ML estimates for materials that may not exist.

ML-r²SCAN run on Li4Ba3P4 (space group Immm, No. 71) finished: r2SCAN gap without the coupling = 0.44 eV